Estimates for ideal, clean interfaces

ML-predicted r2SCAN+rVV10 gives α-AlAsO4(01-12) with a monoclinic CoGe(100) overlayer (remark: this method failed a lab check: work of separation) a W_sep of 1.3 J/m2.
ML-predicted r2SCAN+rVV10 gives tetragonal Ba2PbO4(001) with an orthorhombic FeB(110) overlayer (remark: this method failed a lab check: work of separation) a W_sep of 1.3 J/m2.